Neural-network predictions for materials that may not exist:

According to ML-r2SCAN, Sc2O2Te (P3121) has a hole mass of 0.5 m_e.
According to ML-r2SCAN with HSE06's shift, amorphous scandium germanium oxynitride (Sc0.51Ge0.49O0.783N0.641) (remark: a learned potential made the glass; this method failed a lab check) has a predicted Tauc gap of 3.7 eV.
At the ML-r2SCAN+rVV10 with HSE06 band edges level, Bi2MgO6(101) covered by PrPt2(111) (remark: this method failed a lab check; 4f levels left out) shows an electron barrier of -1.0 eV.
At the ML-r2SCAN with hybrid band edges level, a-Ga0.9Sc0.1O0.91N0.39 deposited on 1L-MoTe2 (remark: a learned potential made the glass; this method failed a lab check) shows an electron barrier of -0.1 eV.
According to ML-r2SCAN, CsRbLiPO4 (Ima2) (at 300 K) has an isotopically pure lattice thermal conductivity of 1.0 W/(m K).
At the ML-r2SCAN+rVV10 with HSE06 band edges level, Se on the Te site in Ga3Ag2TePSe7 (P31) (growth conditions giving the lowest defect formation energy) (remark: further charges may be stable) shows a formation energy with Fermi level in mid gap of -0.1 eV.
At the ML-r2SCAN level, a Ti3Rh gate on a-SiO2 (remark: a learned potential made the glass; this method failed a lab check) shows an effective work function of 3.8 eV.
At the ML-HSE06 + SOC level, the interface of In0.25Ga0.75As0.125Sb0.875 with In0.125Al0.75Ga0.125As0.1875Sb0.8125 on a (110) In0.625Al0.375As substrate (remark: this method failed a lab check) shows a hole barrier from the first layer into the second of 0.4 eV.